ML estimates for known or invented materials

Formula; Space group; Method; Result
La₄AuGeO; Cmcm, No. 63; ML-r2SCAN, quasi-harmonic to first order; mean linear thermal expansion coefficient at room temperature from r2SCAN 11.8 ppm/°C
SrGeAs₂; I4̄2d, No. 122; ML-r2SCAN; direction-averaged coefficient of linear thermal expansion (CLTE) at room temperature 14.0 ppm/°C
scandium disilicate; C2/m, No. 12; ML-r2SCAN, quasi-harmonic to first order; mean linear thermal expansion coefficient at room temperature from r2SCAN 2.4 ppm/°C
CaInO(BO₃); Pnma, No. 62; ML-r2SCAN, quasi-harmonic to first order; mean linear thermal expansion coefficient at room temperature from r2SCAN 8.1 ppm/°C
BaYFe₆As₂₄Ir₂; R3̄, No. 148; ML-r2SCAN, quasi-harmonic to first order; mean linear thermal expansion coefficient at room temperature from r2SCAN 9.7 ppm/°C
CdAl₂SiAs₄; I4̄2m, No. 121; ML-r2SCAN+rVV10; direction-averaged coefficient of linear thermal expansion (CLTE) at room temperature 5.0 ppm/°C
B₁₂O₁₅P₂; R32, No. 155; ML-r2SCAN, quasi-harmonic to first order; mean linear thermal expansion coefficient at room temperature from r2SCAN 8.9 ppm/°C
In₂Ni₆SnSbS₄; P2₁3, No. 198; ML-r2SCAN, quasi-harmonic to first order; mean linear thermal expansion coefficient at room temperature from r2SCAN 15.0 ppm/°C
Ba₄BiAsIrO₁₀; P1̄, No. 2; ML-r2SCAN; direction-averaged coefficient of linear thermal expansion (CLTE) at room temperature 11.5 ppm/°C
cadmium selenide; F4̄3m, No. 216; ML-r2SCAN, quasi-harmonic to first order; mean linear thermal expansion coefficient at room temperature from r2SCAN 4.0 ppm/°C
CaMgSn3; I4mm; ML-r2SCAN; direction-averaged coefficient of linear thermal expansion (CLTE) at room temperature 20.0 ppm/°C
Si₃Ru; P4̄m2, No. 115; ML-r2SCAN; direction-averaged coefficient of linear thermal expansion (CLTE) at room temperature 6.5 ppm/°C
Ca₃YZn₄Bi₄; Pm3̄m, No. 221; ML-r2SCAN, quasi-harmonic to first order; mean linear thermal expansion coefficient at room temperature from r2SCAN 20.5 ppm/°C
Dy₂WO₆; P3̄, No. 147; ML-r2SCAN, quasi-harmonic to first order; mean linear thermal expansion coefficient at room temperature from r2SCAN 8.9 ppm/°C
ScIn₂; P6/mmm, No. 191; ML-r2SCAN; direction-averaged coefficient of linear thermal expansion (CLTE) at room temperature 16.6 ppm/°C
BaZrO₄; I4₁/a, No. 88; ML-r2SCAN, quasi-harmonic to first order; mean linear thermal expansion coefficient at room temperature from r2SCAN 8.4 ppm/°C
Co2RhPt9; P4/mmm; ML-r2SCAN, quasi-harmonic to first order; mean linear thermal expansion coefficient at room temperature from r2SCAN 9.6 ppm/°C
NaInSnS₄; I4̄, No. 82; ML-r2SCAN+rVV10, quasi-harmonic to first order; mean linear thermal expansion coefficient at room temperature from r2SCAN 12.1 ppm/°C
Li₃Pd₂Mn₁₃; P6̄m2, No. 187; ML-r2SCAN, quasi-harmonic to first order; mean linear thermal expansion coefficient at room temperature from r2SCAN 17.8 ppm/°C
Ba₃Zr₂Mo₃O₁₆; P6₃mc, No. 186; ML-r2SCAN; direction-averaged coefficient of linear thermal expansion (CLTE) at room temperature 11.2 ppm/°C
Mg2ZrO4; C2/m; ML-r2SCAN; direction-averaged coefficient of linear thermal expansion (CLTE) at room temperature 7.4 ppm/°C
CuCr₅S₈; P4bm, No. 100; ML-r2SCAN; direction-averaged coefficient of linear thermal expansion (CLTE) at room temperature 9.2 ppm/°C
Sc₃Mn₂Zn₈Ga₆S₁₃; P1̄, No. 2; ML-r2SCAN, quasi-harmonic to first order; mean linear thermal expansion coefficient at room temperature from r2SCAN 12.2 ppm/°C
Sc₂MoN₄; Fd3̄m, No. 227; ML-r2SCAN; direction-averaged coefficient of linear thermal expansion (CLTE) at room temperature 6.1 ppm/°C
CaIr₄P₂; P4₂/mnm, No. 136; ML-r2SCAN, quasi-harmonic to first order; mean linear thermal expansion coefficient at room temperature from r2SCAN 8.3 ppm/°C
cesium bis(fluorosulfonyl)imide; P2₁/c, No. 14; ML-r2SCAN, quasi-harmonic to first order; mean linear thermal expansion coefficient at room temperature from r2SCAN 28.1 ppm/°C
Ba₂CaGe₂O₇; P4̄2₁m, No. 113; ML-r2SCAN; direction-averaged coefficient of linear thermal expansion (CLTE) at room temperature 10.0 ppm/°C
VMn₄Ni₁₅; P4/mmm, No. 123; ML-r2SCAN; direction-averaged coefficient of linear thermal expansion (CLTE) at room temperature 10.8 ppm/°C
Nd₃NiGaS₇; P6₃, No. 173; ML-r2SCAN, quasi-harmonic to first order; mean linear thermal expansion coefficient at room temperature from r2SCAN 11.2 ppm/°C
Mn₆BeNi₃Hg₂Te₁₂; P1, No. 1; ML-r2SCAN+rVV10, quasi-harmonic to first order; mean linear thermal expansion coefficient at room temperature from r2SCAN 7.4 ppm/°C
aluminum antimonide; F4̄3m, No. 216; ML-r2SCAN+rVV10; direction-averaged coefficient of linear thermal expansion (CLTE) at room temperature 4.4 ppm/°C
Mn₅Rh₆As; Immm, No. 71; ML-r2SCAN, quasi-harmonic to first order; mean linear thermal expansion coefficient at room temperature from r2SCAN 10.9 ppm/°C